Estimates from a network trained on simulations (not calculations)

Crystal	Functional	Remark	Electron barrier from the first layer into the second layer [eV]
In₀.₂₅Al₀.₁₂₅Ga₀.₆₂₅N–ZnO heterointerface, strained to Cd₀.₀₆₂₅Zn₀.₉₃₇₅O (0001)	ML-HSE06 + spin-orbit coupling	this method failed a lab check	0.10